ML estimates for possibly hypothetical materials

Crystal & Symmetry & Method & Estimated E$_{g}$ [eV] \\
\hline
CaRhO(PO$_{4}$) & C2/c, monoclinic & ML-DFT-HSE06 & 2.49 \\